Calculated results with some random noise added

Crystal  Symmetry  System  Theory  Result
polar orthorhombic HfO2  Pca21  Y_Hf substitutional defect paired with Mg at a site normally held by Hf at nearest-neighbour distance  approximate HSE06  0/-1 thermodynamic level (from VBM) 0.86 eV
α-Al2O3  -  substitutional Mg on the Al site as a nearest neighbour of Ga substituting for Al  approximate HSE06  thermodynamic +1/0 level above the valence band 0.4 eV
wurtzite GaN  -  Be on Ga's site  approximate HSE06  location of ε(0/-1) above the valence band edge 0.06 eV
4H-SiC  P63mc  P on Si's site next to vanadium (V, which isn't a vacancy) on Si's site  approximate HSE06  (+1/0) defect level above the top of the valence band 1.89 eV